Estimated by a model fitted to DFT

## tetragonal CuAlSe₂(110)/hexagonal PbI₂(0001) [4H polytype] stack
estimated r²SCAN+rVV10 results
work of separation: 0.2 J/m²

## cubic V₃Si(111)/cubic C(111) stack
estimated r²SCAN+rVV10 results
remark: this method failed a lab check: work of separation
work of separation: 5.79 J/m²

## cubic RuAl(110)/cubic LaS(100) stack
estimated r²SCAN+rVV10 results
work of separation: 2.29 J/m²

## rock-salt TbAs(100)/cubic RuSi(100) stack
estimated r²SCAN+rVV10 results
remark: this method failed a lab check: work of separation
work of separation: 2.07 J/m²

## bcc W(110)/cubic AgBr(100) stack
estimated r²SCAN+rVV10 results
remark: this method failed a lab check: work of separation
work of separation: 1.76 J/m²

## cubic PrB₆(111)/cubic PdCu₃(111) stack
estimated r²SCAN+rVV10 results
work of separation: 2.34 J/m²

## tetragonal V₃B₂(100)/delafossite CuCrO₂(112̄0) stack
estimated r²SCAN+rVV10 results
remark: this method failed a lab check: work of separation
work of separation: 3.24 J/m²

## rhombohedral Ni₃Se₂(011̄2)/orthorhombic Zn₂SnO₄(001) [spinel (100)] stack
estimated r²SCAN+rVV10 results
remark: this method failed a lab check: work of separation
work of separation: 0.7 J/m²

## fcc Pb(100)/pyrochlore Bi₂Ir₂O₇(100) stack
estimated r²SCAN+rVV10 results
work of separation: 1.11 J/m²

## tetragonal NbPd₃(101)/rhombohedral RbSmSe₂(101̄4) stack
estimated r²SCAN+rVV10 results
remark: this method failed a lab check: work of separation
work of separation: 1.79 J/m²

## orthorhombic PbBr₂(001)/hexagonal MoTe₂(0001) stack
estimated r²SCAN+rVV10 results
work of separation: 0.25 J/m²

## orthorhombic TiSi(110)/β-PbF₂(111) stack
estimated r²SCAN+rVV10 results
remark: this method failed a lab check: work of separation
work of separation: 1.14 J/m²

## hexagonal Re(0001)/hexagonal TiB₂(0001) stack
estimated r²SCAN+rVV10 results
work of separation: 5.9 J/m²

## tetragonal Ba₂CaWO₆(112)/rhombohedral B₆As(101̄1) stack
estimated r²SCAN+rVV10 results
work of separation: 2.27 J/m²

## hexagonal Tb(0001)/tetragonal W₅Si₃(100) stack
estimated r²SCAN+rVV10 results
work of separation: 3.59 J/m²

## Ti(0001) on LaPO4(001) (monazite structure)
estimated r²SCAN+rVV10 results
remark: this method failed a lab check: a work of adhesion's change between two substrates
work of separation: 1.51 J/m²

## cubic TaC(100)/orthorhombic CaH₂(100) stack
estimated r²SCAN+rVV10 results
remark: this method failed a lab check: work of separation
work of separation: 1.71 J/m²

## monoclinic Co₂Al₉(001)/stannite Cu₂CdSnTe₄(001) stack
estimated r²SCAN+rVV10 results
remark: this method failed a lab check: work of separation
work of separation: 1.33 J/m²

## chalcopyrite CuAlTe₂(001)/orthorhombic InS(100) stack
estimated r²SCAN+rVV10 results
work of separation: 0.16 J/m²

## cubic ScAuSn(100)/h-YInO₃(101̄0) stack
estimated r²SCAN+rVV10 results
work of separation: 2.22 J/m²

## cubic CoSi₂(110)/hexagonal Nb₅N₆(0001) stack
estimated r²SCAN+rVV10 results
work of separation: 2.5 J/m²

## B2 TiTc(110)/tetragonal TaAs(103) stack
estimated r²SCAN+rVV10 results
work of separation: 3.74 J/m²

## P4/nmm TmOI(001) on C2/c Bi2Ti4O11(100)
estimated r²SCAN+rVV10 results
work of separation: 0.1 J/m²

## zircon-type CaCrO₄(100)/rhombohedral CdCN₂(112̄0) stack
estimated r²SCAN+rVV10 results
work of separation: 0.52 J/m²